formula & symmetry & functional & highest longitudinal phonon frequency at gamma [cm-1] \\
\hline
ScMoSbO6 & C2/c & ML-r2SCAN+U & 767 \\
Sr2ZnSe2F2 & P-4m2 & ML-DFT (r2SCAN) & 377 \\